Properties predicted by machine learning (not first-principles results).

compound  space group  case  functional  result
Cu1 Pd6 S6 Se4  C2/m  (100) surface  ML-RPBE  E_ads(H) from RPBE 0.0 eV
Hg2 Mg5 Rh4  I4/mmm  (001) surface  ML-r2SCAN  E_ads(Cl) from r2SCAN -0.2 eV